Estimated by a model fitted to DFT

{"formula": "4H-SiC", "sg": "P63mc", "case": "B on C's site next to Mg on Si's site", "xc": "surrogate HSE06 hybrid DFT", "binding energy (positive if they attract) (between neutral defects) [eV]": 1.4}
{"formula": "monoclinic HfO2", "sg": "P2_1/c, monoclinic", "case": "complex formed by tin on the hafnium site and nitrogen on the oxygen site", "xc": "surrogate HSE06 hybrid DFT", "binding energy (positive if they attract) (Fermi level at the conduction band's bottom) [eV]": -0.6}
{"formula": "alpha-Al2O3", "case": "complex formed by silicon on the aluminum site and scandium on the aluminum site", "xc": "ML-predicted HSE06 hybrid DFT", "binding energy (positive if they attract) (between neutral defects) [eV]": 0.6}
{"formula": "Si-I", "case": "complex formed by a chromium interstitial and a carbon interstitial", "xc": "estimated HSE06 hybrid DFT", "binding energy (positive if they attract) (Fermi level at mid-gap) [eV]": 1.64}